Machine-learning estimates, not calculations

Compound, Method, Remark, Work of separation [J/m²]
P2₁/c zinc diarsenide (100)/Pbca zinc monoantimonide (100), surrogate r2SCAN+rVV10, -, 0.7
I4/mcm cobalt distannide (101)/Fm3̄m lithium chloride (100), surrogate r2SCAN+rVV10, this method failed a lab check: work of separation, 0.2
P4₁32 Nb₃Al₂C (110)/Fm3̄m actinium dihydride (110), surrogate r2SCAN+rVV10, -, 1.9
Cmcm CsCuO (010)/P6₃/mmc Al₅C₃N (0001), surrogate r2SCAN+rVV10, -, 0.4
Cmcm chromium monoboride (010)/Fd3̄m LaMg₂ (100), surrogate r2SCAN+rVV10, -, 2.6
Im-3m Ta(100) on P4/nmm LaOF(001), surrogate r2SCAN+rVV10, this method failed a lab check: work of separation, 1.4
Pm-3n Mo3Ga(100) on P2/c ScTaO4(010), surrogate r2SCAN+rVV10, this method failed a lab check: work of separation, 1.8
P3̄m1 MgBe₂N₂ (0001)/C2/m Ga₄GeO₈ (201̄), surrogate r2SCAN+rVV10, -, 0.9